Estimates for ideal, clean interfaces

According to ML-r²SCAN+rVV10, palladium ditelluride (0001) covered by tungsten carbide (10-10) has a W_sep of 1.4 J/m2. At the ML-r²SCAN+rVV10 level, SrGa4(112) covered by zirconium(10-11) shows a W_sep of 2.5 J/m2. At the ML-r²SCAN+rVV10 level, a magnesium(0001) coating on rutile-type tin dioxide (110) (remark: this method failed a lab check: a work of adhesion's change between two substrates) shows a W_sep of 2.56 J/m2. At the ML-r²SCAN+rVV10 level, neodymium aluminate (10-14) covered by dirhodium phosphide (110) (remark: this method failed a lab check: work of separation) shows a W_sep of 1.35 J/m2. According to ML-r²SCAN+rVV10, FeNi3(111) covered by ScPt3(111) has a W_sep of 3.88 J/m2. At the ML-r²SCAN+rVV10 level, P63/mmc Zr(0001) on R-3c AlF3(10-11) (remark: this method failed a lab check: work of separation) shows a W_sep of 1.81 J/m2. At the ML-r²SCAN+rVV10 level, Cd(0001) on Ta-ended Ta2AlC(0001) (211 MAX structure) (remark: this method has passed no lab check, and failed one on pairs that react) shows a W_sep of 3.09 J/m2. At the ML-r²SCAN+rVV10 level, Pm-3m ZrRh3(111) on Fm-3m Al(110) shows a W_sep of 3.89 J/m2. At the ML-r²SCAN+rVV10 level, zinc telluride (110) covered by hafnium nitride (100) (remark: this method failed a lab check: work of separation) shows a W_sep of 1.09 J/m2. At the ML-r²SCAN+rVV10 level, cobalt sulfarsenide (120) covered by iridium monosilicide (010) (remark: this method failed a lab check: work of separation) shows a W_sep of 2 J/m2. According to ML-r²SCAN+rVV10, Co2AlSi2(01-11) covered by HoHg(100) has a W_sep of 3.17 J/m2. According to ML-r²SCAN+rVV10, indium phosphate (112) covered by zirconium(0001) (remark: this method failed a lab check: work of separation) has a W_sep of 3.15 J/m2.